# Approximate values from a learned model (not simulated directly)

AcB5O9 (P21/c, no. 14) | ML-r²SCAN | optical permittivity ε_opt: 2.9
Cs4InSc3As8S28 (C2) | ML-HSEsol | E_form: -0.7 eV/atom